## TaNi3 on diamond(110)
ML-r2SCAN with HSE06 band edges results
remark: this method failed a lab check
electron barrier: 4.4 eV

## NiSb/O-terminated diamond(111) interface
ML-r2SCAN with HSE06 band edges results
remark: this method failed a lab check
electron barrier: 4.0 eV

## HfSi on AlGaN2(0001)
ML-r2SCAN with HSE06 band edges results
remark: this method failed a lab check
electron barrier: 1.4 eV

## TiCu2Al on GaP(001)
ML-r2SCAN with HSE06 band edges results
remark: this method failed a lab check
electron barrier: 1.0 eV

## HfGe/AlGaSb₂(110) interface
ML-r2SCAN with HSE06 band edges results
remark: this method failed a lab check
electron barrier: 0.4 eV

## Mo2B on 6H-SiC(0001)
ML-r2SCAN with HSE06 band edges results
remark: this method failed a lab check
electron barrier: 0.9 eV

## V₃Rh/ZnS(001) interface
ML-r2SCAN with HSE06 band edges results
remark: this method failed a lab check
electron barrier: 1.2 eV

## CuSe2 on Ge(111)
ML-r2SCAN with HSE06 band edges results
remark: this method failed a lab check
electron barrier: 0.4 eV

## LaRh₃/AlN(0001) interface
ML-r2SCAN with HSE06 band edges results
remark: this method failed a lab check
electron barrier: 2.9 eV

## TiZn₂/ZnTe(110) interface
ML-r2SCAN with HSE06 band edges results
remark: this method failed a lab check
electron barrier: 1.1 eV

## YAg on Si(001), with segregated Te
ML-r2SCAN with HSE06 band edges results
remark: this method failed a lab check
electron barrier: 0.1 eV

## Rh2Sn on diamond(111)
ML-r2SCAN with HSE06 band edges results
remark: this method failed a lab check
electron barrier: 4.2 eV

## CaAg on CdS(000-1)
ML-r2SCAN with HSE06 band edges results
remark: this method failed a lab check
electron barrier: -0.2 eV

## Au2Bi on AlN(0001)
ML-r2SCAN with HSE06 band edges results
remark: this method failed a lab check
electron barrier: 2.3 eV

## NbO/diamond(100) interface
ML-r2SCAN with HSE06 band edges results
remark: this method failed a lab check
electron barrier: 4.1 eV

## Na/6H-SiC(0001̄) interface
ML-r2SCAN with HSE06 band edges results
remark: this method failed a lab check
electron barrier: 2.8 eV

## LaTe/CdZnTe₂(110) interface
ML-r2SCAN with HSE06 band edges results
remark: this method failed a lab check
electron barrier: 0.4 eV

## Y3Au2 on SiGe(110)
ML-r2SCAN with HSE06 band edges results
remark: this method failed a lab check
electron barrier: 0.6 eV

## WNi₄/AlSb(001) interface
ML-r2SCAN with HSE06 band edges results
remark: this method failed a lab check
electron barrier: 1.1 eV

## NbIr/Ga₂AsP(001) interface
ML-r2SCAN with HSE06 band edges results
remark: this method failed a lab check
electron barrier: 0.9 eV

## Nb4N5 on InAlP2(001)
ML-r2SCAN with HSE06 band edges results
remark: this method failed a lab check
electron barrier: 1.2 eV

## Nb₅Si₃/GaN(101̄0) interface
ML-r2SCAN with HSE06 band edges results
remark: this method failed a lab check
electron barrier: 0.9 eV

## Y₅Ge₃/diamond(100) interface
ML-r2SCAN with HSE06 band edges results
remark: this method failed a lab check
electron barrier: 4.2 eV

## TiOs on Ge(001)
ML-r2SCAN with HSE06 band edges results
remark: this method failed a lab check
electron barrier: 0.5 eV

## Y2Au on diamond(001)
ML-r2SCAN with HSE06 band edges results
remark: this method failed a lab check
electron barrier: 4.4 eV

## RuB2 on 6H-SiC(000-1)
ML-r2SCAN with HSE06 band edges results
remark: this method failed a lab check
electron barrier: 1.0 eV

## Ti3Pt5 on Ga2AsP(001)
ML-r2SCAN with HSE06 band edges results
remark: this method failed a lab check
electron barrier: 1.0 eV

## V₃Sn/c-BN(110) interface
ML-r2SCAN with HSE06 band edges results
remark: this method failed a lab check
electron barrier: 3.1 eV

## LaCu2 on InAs(001)
ML-r2SCAN with HSE06 band edges results
remark: this method failed a lab check
electron barrier: -0.7 eV

## Pt₇Cu/GaAs(100) interface
ML-r2SCAN with HSE06 band edges results
remark: this method failed a lab check
electron barrier: 0.7 eV

## YPt₂/6H-SiC(0001) interface
ML-r2SCAN with HSE06 band edges results
remark: this method failed a lab check
electron barrier: 1.4 eV

## YAg/AlN(0001) interface
ML-r2SCAN with HSE06 band edges results
remark: this method failed a lab check
electron barrier: 2.7 eV